ML-r2SCAN+rVV10 gives the CuAl2-structured Ta₂Si(112)/Ru(0001) interface (remark: this method failed a lab check) an interface separation energy of 5.06 J/m².
ML-r2SCAN+rVV10 gives cubic ZrO₂(110) on a Cu₂ZnSnS₄(100) substrate (remark: this method failed a lab check) a work of separation per unit area of 0.67 J/m².
ML-r2SCAN gives PtSc₃Si₂ (Pnma, No. 62) a modulus of elasticity in shear of 59 GPa.
ML-HSE06 gives the (010) surface plane of Br₆LaNaRb₂ (P2₁/c, No. 14) (from the bulk band edges) an ionisation energy of 7.87 eV.
ML-r2SCAN with HSE06's shift predicts that amorphous Sb2Se71Te27 (remark: a learned potential made the glass; this method failed a lab check) has an estimated Tauc gap of 0.91 eV.
ML-r2SCAN gives Be₄O₇Te (P6₃mc, No. 186) (remark: without LO-TO splitting) an ω_max(Γ) of 983 cm-1.
ML-r2SCAN gives the (100) surface plane of B₅CoO₁₀Yb (P2₁/c, No. 14) a specific surface energy of 0.82 J/m².
ML-r2SCAN+rVV10 gives amorphous Si53Fe28Li14B5 oxide (remark: a learned potential made the glass) an elastic modulus (E) of 64 GPa.
ML-r2SCAN with hybrid band edges predicts that the Nb₀.₇Zr₀.₃O₂.₃₅/4H-SiC heterojunction (remark: a learned potential made the glass; this method failed a lab check) has a conduction-edge offset (Nb₀.₇Zr₀.₃O₂.₃₅ relative to 4H-SiC) of -0.15 eV.
ML-r2SCAN with HSE06 band edges gives Eu on AlN(0001) (remark: this method failed a lab check) a barrier height ΦBn of 1.76 eV.
ML-r2SCAN gives the (210) surface plane of BiCTi₃ (Pm-3m, No. 221) an E_vac − EF of 3.65 eV.
ML-r2SCAN predicts that the (0001) surface of MnCo5Zn6 (P63/m) has a specific surface energy of 1.54 J/m².
ML-r2SCAN+rVV10 predicts that KCd(NO3)Cl2 (P63/mmc) has an estimated energy gap of 3.99 eV.
ML-r2SCAN+rVV10 gives melt-quenched amorphous (TiO₂)₀.₆₀₈(Ta₂O₅)₀.₁₇(ZrO₂)₀.₂₂₂ (remark: a learned potential made the glass) a gravimetric density of 5.58 g/cc.
ML-r2SCAN gives amorphous Si70Sr30 oxynitride with 12% N (remark: a learned potential made the glass) a formation energy E_f of -2.80 eV per atom.
ML-HSE06+SOC gives In₀.₁₈₇₅Ga₀.₈₁₂₅As₀.₆₈₇₅Sb₀.₃₁₂₅/In₀.₂₅Al₀.₇₅As₀.₄₃₇₅Sb₀.₅₆₂₅ on GaAs(001) (remark: this method failed a lab check) a conduction band offset ΔEc (positive if lower in In₀.₁₈₇₅Ga₀.₈₁₂₅As₀.₆₈₇₅Sb₀.₃₁₂₅) of 0.13 eV.
ML-r2SCAN+rVV10 gives Ca₃GaLaSb₄Se₂ (P-1, No. 2) an isotopically pure average lattice thermal conductivity at room temperature (r2SCAN, BTE) of 2.11 W/m·K.
ML-r2SCAN with HSE06 band edges predicts that RhBi on diamond(001) (remark: this method failed a lab check) has a barrier height ΦBn of 4.40 eV.
ML-r2SCAN predicts that HfO₅Sc₄ (R-3m, No. 166) has a K0 of 188 GPa.
ML-HSE06+SOC predicts that In0.125Al0.875As0.875P0.125/In0.375Al0.625As on InP(001) (remark: this method failed a lab check) has a conduction band offset ΔEc (positive if lower in In₀.₁₂₅Al₀.₈₇₅As₀.₈₇₅P₀.₁₂₅) of 0.05 eV.
ML-r2SCAN+U predicts that La3NbO6 (Cmc21) (remark: without LO-TO splitting) has an ω_max(Γ) of 617 cm-1.
ML-r2SCAN gives the (10-10) surface of LaCuCo (P63/mmc) a specific surface energy of 1.22 J/m².
ML-r2SCAN gives Hf3C2N (P63/mmc) a ħω_p of 4.57 eV.
ML-HSE06+SOC gives GaAs/Al0.6875Ga0.3125As0.6875P0.3125 on GaP0.5Sb0.5(001) (remark: this method failed a lab check) a conduction band offset ΔEc (positive if lower in GaAs) of 0.22 eV.
ML-r2SCAN+rVV10 predicts that a Pd(100) contact to 1L-InSe has an unrelaxed separation energy per unit area of 1.38 J/m².
ML-r2SCAN predicts that Ruddlesden-Popper Eu₃O₇Ti₂ has a ħω_p of 1.06 eV.
ML-HSE06 gives a H interstitial defect (Hᵢ) in Co₂O₅V (C2/c, No. 15) (remark: further charges may be stable) an E(0/+) - E_VBM of 1.32 eV.
ML-r2SCAN+rVV10 gives amorphous B45Hf23In17Zn15 oxide (remark: a learned potential made the glass) a ΔEf of -2.62 eV per atom.
ML-r2SCAN predicts that Ir₈La₉Rh₁₆Sc₃ (P2, No. 3) has a modulus of elasticity in shear of 50 GPa.
ML-r2SCAN gives BaBiO₅V (P-1, No. 2) a hole effective mass mh* of 2.94 mₑ.
ML-r2SCAN+rVV10 gives the (010) surface plane of Se₃SnZn₂ (Cmc2₁, No. 36) an ionisation energy of 5.35 eV.
ML-r2SCAN predicts that LaNi₂Y₃ (P3, No. 143) has a ΔEf of -0.21 eV per atom.